Learned estimates of DFT results for real and hypothetical materials (not simulated directly):

Task: estimate the ML-DD-r2SCANH with spin-orbit coupling result for Rb6 Se2 Te1 (P31m).
Answer: predicted VBM–CBM gap 3.40 eV

Q: What does ML-HSE give for Ca2 Cl1 O4 P1 (Pbcm)?
A: The predicted VBM–CBM gap is 6.94 eV.

Q: What does ML-HSE give for B4 Be2 O12 Sb2 Zn1 (P-1)?
A: The predicted VBM–CBM gap is 5.09 eV.

Task: estimate the ML-HSE result for Ba3Yb8MnTe12Se4 (Pm).
Answer: predicted VBM–CBM gap 0.08 eV

Q: What does ML-HSE give for Co1 F15 Ga2 Mn1 Sn1 (P-1)?
A: The predicted VBM–CBM gap is 3.06 eV.

Q: What does ML-HSE give for spinel Ho2CdS4 (remark: 4f levels left out)?
A: The predicted VBM–CBM gap is 2.06 eV.

Task: estimate the ML-HSE result for Ga1 In1 Mg1 O4 (Pmm2).
Answer: predicted VBM–CBM gap 3.62 eV

Q: What does ML-G0W0 with spin-orbit coupling give for Al2 O5 Zn2 (Imma)?
A: The predicted VBM–CBM gap is 5.10 eV.

Task: estimate the ML-HSE result for F15 K3 Mn5 (Pbam).
Answer: predicted VBM–CBM gap 0.29 eV

Q: What does ML-GW (G0W0 from r2SCAN) give for Mo3 S8 (P3m1)?
A: The predicted VBM–CBM gap is 1.61 eV.

Task: estimate the ML-HSE result for Cl1 I2 In1 (Pnma).
Answer: predicted VBM–CBM gap 2.72 eV

Q: What does ML-HSE give for Ac4 O24 P1 Sb3 Y8 (R-3)?
A: The predicted VBM–CBM gap is 3.91 eV.

Q: What does ML-DD-RSH-CAM with spin-orbit coupling give for C2H10Cl2N2O (P2_1/c)?
A: The predicted VBM–CBM gap is 8.96 eV.

Task: estimate the ML-HSE result for Sr25Te19As6S6 (P42/n).
Answer: predicted VBM–CBM gap 1.36 eV

Task: estimate the ML-HSE result for GdSbO4 (C2/c).
Answer: predicted VBM–CBM gap 4.30 eV

Task: estimate the ML-evGW0 result for SrRu5O11 (P21/c).
Answer: predicted VBM–CBM gap 0.77 eV